Properties predicted by machine learning for possibly hypothetical materials (not simulated directly).

| Formula | Theory | Remark | Schottky barrier height for electrons [eV] |
|---|---|---|---|
| film of Dy(101̄1) (P6₃/mmc) on InSe(0001) (P6₃/mmc) | ML-r2SCAN+rVV10 with HSE06 band edges | this method failed a lab check; 4f levels left out | 0.75 |
| film of In(101) (I4/mmm) on RuSi(100) (P2₁3) | ML-r2SCAN+rVV10 with HSE06 band edges | this method failed a lab check | 0.35 |
| film of CuS(0001) (P6₃/mmc) on Si(111) (Fd3̄m), fit 4 | ML-r2SCAN+rVV10 with HSE06 band edges | this method failed a lab check | 0.58 |
| film of Ni(111) (Fm3̄m) on RhF₃(0001) (R3̄c) | ML-r2SCAN+rVV10 with HSE06 band edges | this method failed a lab check | 1.43 |
| film of Ag₂F(101̄0) (P3̄m1) on GaP(100) (F4̄3m) | ML-r2SCAN+rVV10 with HSE06 band edges | this method failed a lab check | 1.82 |
| film of VH₂(111) (Fm3̄m) on InP(111)B (F4̄3m) | ML-r2SCAN+rVV10 with HSE06 band edges | this method failed a lab check | 0.56 |
| film of WP₂(111) (Cmc2₁) on MgSiAs₂(101) (I4̄2d) | ML-r2SCAN+rVV10 with HSE06 band edges | this method failed a lab check | 0.97 |
| film of LiPd(0001) (P6̄m2) on SrSi₆N₈(010) (Imm2) | ML-r2SCAN+rVV10 with HSE06 band edges | this method failed a lab check | 2.46 |
| film of TaN(112̄0) (P6̄m2) on Bi₁₂SiO₂₀(110) (I23) | ML-r2SCAN+rVV10 with HSE06 band edges | this method failed a lab check | 1.07 |
| film of YGe(010) (Cmcm) on Cu₂ZnSnSe₄(100) (I4̄) | ML-r2SCAN+rVV10 with HSE06 band edges | this method failed a lab check | 0.15 |
| P-6m2 WN(10-12) on I-42d ZnSiAs2(101) | ML-r2SCAN+rVV10 with HSE06 band edges | this method failed a lab check | 1.18 |
| Fm-3m ScSb(100) on F-43m BAs(111)B | ML-r2SCAN+rVV10 with HSE06 band edges | this method failed a lab check | 1.45 |